crystal, space group, theory, specific surface energy [J m-2]
(31-2)-oriented Pd8Ca3 surface, C2/m, ML-r2SCAN, 1.20